# Approximate values from a learned model for possibly hypothetical materials

When Ca2Si2TcIrO10 (No. 30) is calculated with ML-r²SCAN, the birefringence is 0.401. We ran ML-r²SCAN on Sn2SbP (No. 122) and found that its birefringence is 0.047. When strontium barium manganese oxide (Sr3BaMnO6) (No. 15) is calculated with ML-HSE, the birefringence is 0.068. We ran ML-r2SCAN and r2SCAN+rVV10 on Ba2Sr4DyAgTe8 (No. 139) and found that its birefringence is 0.030. When actinium aluminum fluoride (AcAlF6) (No. 148) is calculated with ML-HSE, the birefringence is 0.019. We ran ML-HSE on InFePb2O5 (Pbcn) and found that its birefringence is 0.060. We ran ML-r2SCANh, of the electrons alone, at long wavelengths on PbTa2O6 (C2/c) and found that its birefringence is 0.107. We ran ML-HSE on Hf3Ga3Ag2OF18 (No. 11) and found that its birefringence is 0.125. When lanthanum aluminum oxide (LaAl3O6) (No. 29) is calculated with ML-HSE, the birefringence is 0.023. When bismuth molybdenum oxide (BiMoO4) (No. 65) is calculated with ML-HSE06, on the structure from r2SCAN+U, of the electrons alone, at long wavelengths, the birefringence is 0.419. When Pd(SeO4)2 (No. 115) is calculated with ML-r2SCAN and r2SCAN+rVV10, the birefringence is 0.395. When nickel tin fluoride (NiSn2F6) (No. 15) is calculated with ML-r2SCAN+U and HSE06, the birefringence is 0.060. When CuCo2(PO4)2 (P-1) is calculated with ML-HSE, the birefringence is 0.111. We ran ML-r²SCAN on Li(H2SiO3)(HSiO3) (No. 7) and found that its birefringence is 0.035. When Lu5Sm11O24 (Cmcm) is calculated with ML-r²SCAN, the birefringence is 0.016. We ran ML-r2SCAN+U and HSE06 on calcium vanadium oxide (CaV4O10) (No. 2) and found that its birefringence is 0.290. When Ca2LaV4AgO14 (No. 166) is calculated with ML-r2SCANh, of the electrons alone, at long wavelengths, the birefringence is 0.057. When MoB2S4 (No. 146) is calculated with ML-HSE, the birefringence is 0.994. When Bi3NBr6 (No. 57) is calculated with ML-HSE, the birefringence is 0.165. When NbRuAs (F-43m) is calculated with ML-r²SCAN, the birefringence is 0.002. We ran ML-r²SCAN on Dy(SH)3 (No. 176) and found that its birefringence is 0.060. We ran ML-HSE on Lu(OH)2I (No. 11) and found that its birefringence is 0.131. When Mg4Te3O (No. 115) is calculated with ML-r2SCAN and r2SCAN+rVV10, the birefringence is 0.042. We ran ML-r2SCAN and r2SCAN+rVV10 on calcium aluminum selenide (CaAl2Se4) (No. 125) and found that its birefringence is 0.186.